compound	method	remark	result
amorphous SbSe (atomic ratio Sb:Se = 51:49)	ML-r²SCAN+D3	a learned potential made the glass	predicted electronic band gap ignoring tail states 1.24 eV
amorphous Ge43Sb5Si11Se31Te10	ML-r²SCAN+D3	a learned potential made the glass	predicted electronic band gap ignoring tail states 1.25 eV
amorphous Si–Mg–O–N (25.4 at.% Si, 13.7 at.% Mg, 53.6 at.% O and 7.3 at.% N)	ML-HSE06	a learned potential made the glass	predicted Eg including tail states 4.68 eV
amorphous InGaTeS (atomic ratio In:Ga:Te:S = 17:14:17:52)	ML-r²SCAN+D3	a learned potential made the glass	predicted electronic band gap ignoring tail states 1.45 eV
amorphous Si–Sr–O (28.3 at.% Si, 7.5 at.% Sr and 64.2 at.% O)	ML-r2SCAN	a learned potential made the glass	predicted Eg including tail states 4.34 eV
amorphous Al–Mg–O–N (39.3 at.% Al, 3.9 at.% Mg, 44.9 at.% O and 11.9 at.% N)	ML-HSE06	a learned potential made the glass	predicted Eg including tail states 4.00 eV
amorphous Si–La–Y–O–N (18.6 at.% Si, 16.3 at.% La, 3.9 at.% Y, 48.3 at.% O and 12.8 at.% N)	ML-r2SCAN	a learned potential made the glass	predicted Eg including tail states 3.43 eV
amorphous GeAsSe (atomic ratio Ge:As:Se = 12:31:57)	ML-r²SCAN+D3	a learned potential made the glass	predicted electronic band gap ignoring tail states 1.75 eV
amorphous Ta–Sr–Al–O–N (27.2 at.% Ta, 4.7 at.% Sr, 1.7 at.% Al, 48.5 at.% O and 17.9 at.% N)	ML-r2SCAN	a learned potential made the glass	predicted Eg including tail states 2.72 eV
amorphous Ta–Si–Zr–O (18.73 at.% Ta, 10.57 at.% Si, 0.91 at.% Zr and 69.79 at.% O)	ML-HSE06	a learned potential made the glass	predicted Eg including tail states 4.89 eV
amorphous SiAsS (atomic ratio Si:As:S = 22:26:52)	ML-r²SCAN+D3	a learned potential made the glass	predicted electronic band gap ignoring tail states 2.34 eV
amorphous Si–La–Al–O–N (24.4 at.% Si, 5.8 at.% La, 6.2 at.% Al, 57.2 at.% O and 6.4 at.% N)	ML-r2SCAN	a learned potential made the glass	predicted Eg including tail states 3.74 eV
amorphous Ge–Ti–O (21.7 at.% Ge, 11.7 at.% Ti and 66.7 at.% O)	ML-HSE06	a learned potential made the glass	predicted Eg including tail states 4.55 eV
amorphous GeSiTeSe (atomic ratio Ge:Si:Te:Se = 46:10:18:26)	ML-r²SCAN+D3	a learned potential made the glass	predicted electronic band gap ignoring tail states 1.23 eV
melt-quenched amorphous As-S-Ga (27 at.% S and 5 at.% Ga, balance As)	ML-r²SCAN+D3	a learned potential made the glass	predicted electronic band gap ignoring tail states 1.43 eV
amorphous Si–Sc–Al–O (20.5 at.% Si, 11.5 at.% Sc, 3.9 at.% Al and 64.1 at.% O)	ML-HSE06	a learned potential made the glass	predicted Eg including tail states 5.61 eV
amorphous SiTeSeS (atomic ratio Si:Te:Se:S = 9:41:4:46)	ML-HSE06	a learned potential made the glass	predicted electronic band gap ignoring tail states 1.73 eV
amorphous Ge92Y8 oxide	ML-HSE06	a learned potential made the glass	predicted Eg including tail states 4.73 eV
amorphous GeAsSb (atomic ratio Ge:As:Sb = 4:9:87)	ML-HSE06	a learned potential made the glass	predicted electronic band gap ignoring tail states 1.27 eV
amorphous As22Ge18Si7Te53	ML-HSE06	a learned potential made the glass	predicted electronic band gap ignoring tail states 1.40 eV
amorphous La52Si42Ti6 oxide	ML-HSE06	a learned potential made the glass	predicted Eg including tail states 5.25 eV
amorphous Ge35As14Se51	ML-HSE06	a learned potential made the glass	predicted electronic band gap ignoring tail states 1.92 eV
amorphous Si–Y–O–N (25.9 at.% Si, 12.8 at.% Y, 41.7 at.% O and 19.6 at.% N)	ML-HSE06	a learned potential made the glass	predicted Eg including tail states 4.54 eV
amorphous Mg–Si–Ti–O (40.8 at.% Mg, 4.2 at.% Si, 1.9 at.% Ti and 53.1 at.% O)	ML-HSE06	a learned potential made the glass	predicted Eg including tail states 4.55 eV